Surrogate-model predictions (not calculations):

SnO(001)/BaO2(001), coincidence cell 2 was studied in ML-r²SCAN+rVV10 with HSE06 band edges, where its valence offset (film less substrate) equals 1.45 eV.
SnO2(110)/rhombohedral Ga2O3(01-12) was studied in ML-r²SCAN+rVV10 with HSE06 band edges, where its valence offset (film less substrate) equals 0.11 eV.
P21 Te2O5(100) on Cmc21 Si2N2O(010) was studied in ML-r²SCAN+rVV10 with HSE06 band edges, where its valence offset (film less substrate) equals -0.41 eV.
Within ML-r²SCAN+rVV10 with HSE06 band edges, CsCuO(110)/t-HfO2(001) is found to have a valence offset (film less substrate) of 5.18 eV.
NaCl(100)/Ta3I7(001) was studied in ML-r²SCAN+rVV10 with HSE06 band edges, where its valence offset (film less substrate) equals -1.87 eV.
MgF2(110)/Bi2S3(100) was studied in ML-r²SCAN+rVV10 with HSE06 band edges, where its valence offset (film less substrate) equals -4.79 eV.
Within ML-r²SCAN+rVV10 with HSE06 band edges, ThS2(100)/GaAs(111)A, coincidence cell 2 is found to have a valence offset (film less substrate) of -1.23 eV.
ThCl4(101)/Bi4O7(010) was studied in ML-r²SCAN+rVV10 with HSE06 band edges, where its valence offset (film less substrate) equals -1.79 eV.
GeF2(101)/Ga3PO7(11-20) was studied in ML-r²SCAN+rVV10 with HSE06 band edges, where its valence offset (film less substrate) equals 1.37 eV.
TiS2(0001)/BaSnO3(110) was studied in ML-r²SCAN+rVV10 with HSE06 band edges, where its valence offset (film less substrate) equals 1.62 eV.
MgAl2O4(100)/Bi2Sn2O7(110) was studied in ML-r²SCAN+rVV10 with HSE06 band edges, where its valence offset (film less substrate) equals -1.11 eV.
Within ML-r²SCAN+rVV10 with HSE06 band edges, Ag2ZnSnS4(001)/MgRh2O4(110) is found to have a valence offset (film less substrate) of 0.21 eV.
Within ML-r²SCAN+rVV10 with HSE06 band edges, Rb2O(110)/MgGeN2(100) is found to have a valence offset (film less substrate) of 0.56 eV.
Pn-3m Ag2O(100) on P21/m HfSe3(001) was studied in ML-r²SCAN+rVV10 with HSE06 band edges, where its valence offset (film less substrate) equals -0.11 eV.
Cs2PtC2(10-10)/tetragonal BaTiO3(110) was studied in ML-r²SCAN+rVV10 with HSE06 band edges, where its valence offset (film less substrate) equals 3.34 eV.
rhombohedral Ga2O3(01-12)/hexagonal MoTe2(0001) was studied in ML-r²SCAN+rVV10 with HSE06 band edges, where its valence offset (film less substrate) equals -2.58 eV.